Estimates, from a fitted model

# ML-estimated bandgap [eV]; ML-estimated formation enthalpy [eV/at.]; ML-estimated fusion temperature [K]; ML-estimated volume per atom [Å³]
Ti0.86Ge0.14O2 | 3.15 -3.1 1781 10.78
MnNi(CoO2)4 | 1.22 -1.5 1680 9.80
Tb2CrFeO6 | 1.90 -3.0 2180 11.29
GaLa4S9Sb | 2.27 -1.8 1521 24.1
SnPtS4 | 1.41 -0.46 1114 20.4
K2Yb2Sb2S9 | 1.65 -1.2 1021 25.5
K0.1Na0.9InI4O12 | 4.24 -0.72 790 15.55
K6Ta3.32Sn0.68S22 | 2.04 -0.9 934 25.4